Neural-network predictions for materials that may not exist (not simulated directly)

Calculations on orthorhombic AgScTeSe (space group Cmm2) with ML-r²SCAN+rVV10 yield a Debye temperature from the mean phonon frequency of 235 K. With ML-r²SCAN+rVV10, we obtain for triclinic Ge15RuTe8Se8 (space group P1) a Debye temperature from the mean phonon frequency of 254 K. With ML-r2SCAN meta-GGA, we obtain for orthorhombic Rb2BiCrO8P (space group Ibca) a Debye temperature from the mean phonon frequency of 712 K. With ML-r²SCAN+U, we obtain for tetragonal Pu2BaCs2O7 (space group I4/mmm) a Debye temperature from the mean phonon frequency of 453 K.